Calculated results with some random noise added

monoclinic HfO2 in P21/c, Sn replacing a Hf atom next to interstitial H
functional: approximate HSE06
charge-conserving binding energy for Sn_Hf(0) + H_i(-1) → Sn_Hf–H_i(-1): 0.13 eV

theta-Al2O3, empty Al lattice site and Ga at a site normally held by Al on neighbouring sites
functional: approximate HSE06
remark: the host may rearrange around v_Al(+1)
complex binding energy, Ga_Al(0) + v_Al(+1) → Ga_Al–v_Al(+1): -0.72 eV

wurtzite AlN, nearest-neighbor pair of a Ge atom occupying an Al site and a Be_Al substitution
functional: approximate HSE06
binding energy (positive if they attract) (Be_Al(0) + Ge_Al(+1) → Be_Al–Ge_Al(+1)): 0.27 eV

4H-SiC, nitrogen atom at an interstitial site beside a fluorine atom occupying a carbon site
functional: approximate HSE06
remark: F_C–N_i can rearrange into a lower defect; N_i can rearrange into a lower defect
binding energy (positive if they attract) (Fermi level at the conduction band's bottom): 2.8 eV

InGaZnO4 in P2/m, Al_Ga-V_In pair, an ordered alloy
functional: approximate HSE06
remark: Al_Ga–v_In can rearrange into a lower defect
pair binding energy at total charge -3: -0.12 eV